Estimates for ideal, clean interfaces

At the estimated r2SCAN+rVV10 level, cubic dysprosium dihydride (110) on cubic calcium sulfide (100) (remark: this method failed a lab check: work of separation) shows a work of interfacial separation of 0.55 J/m².
At the estimated r2SCAN+rVV10 level, C2/m TaSb2(001) on I-42d CuGaS2(110) (remark: this method failed a lab check: work of separation) shows a work of interfacial separation of 2.14 J/m².
At the estimated r2SCAN+rVV10 level, bcc niobium(110) on chalcopyrite magnesium germanium arsenide (001) (remark: this method failed a lab check: work of separation) shows a work of interfacial separation of 2.8 J/m².
At the estimated r2SCAN+rVV10 level, tetragonal ditantalum silicide (112) on fcc aluminum(100) shows a work of interfacial separation of 3.33 J/m².
According to estimated r2SCAN+rVV10, cubic niobium monoxide (100) on rock-salt lithium fluoride (100) (remark: this method failed a lab check: work of separation) has a work of interfacial separation of 0.62 J/m².
According to estimated r2SCAN+rVV10, bcc tantalum(110) on hexagonal SrAgP(10-10) (remark: this method failed a lab check: work of separation) has a work of interfacial separation of 2.28 J/m².
According to estimated r2SCAN+rVV10, marcasite-type copper diselenide (010) on cubic MgPd(110) has a work of interfacial separation of 1.64 J/m².
According to estimated r2SCAN+rVV10, trigonal titanium ditelluride (0001) on cubic boron phosphide (100) (remark: this method failed a lab check: work of separation) has a work of interfacial separation of 0.91 J/m².
According to estimated r2SCAN+rVV10, hexagonal Mo2GaC(10-12) on CsCl-type HoHg(110) has a work of interfacial separation of 2.78 J/m².
At the estimated r2SCAN+rVV10 level, tetragonal Zr2Ni(101) on hexagonal ruthenium(10-10) shows a work of interfacial separation of 4.99 J/m².
According to estimated r2SCAN+rVV10, Pm-3n Mo3Ga(111) on P63/mmc Os(10-10) has a work of interfacial separation of 5.35 J/m².
At the estimated r2SCAN+rVV10 level, tetragonal NbPd3(001) on cubic Pd3Sn(100) shows a work of interfacial separation of 5.36 J/m².